# Predictions of a model fitted to DFT for known or invented materials

With ML-DFT-HSE06, we obtain for substitutional La on the O site in Ba3In2O6 (space group I4/mmm, #139) (remark: further charges may be stable) a (1+/0) defect level above the top of the valence band of 2.04 eV.
Calculations on La2Ga2Si3 (space group C2/m, #12) with ML-r2SCAN, quasi-harmonic to first order yield a r²SCAN orientation-averaged coefficient of linear thermal expansion at room temperature of 11.5 ppm/°C.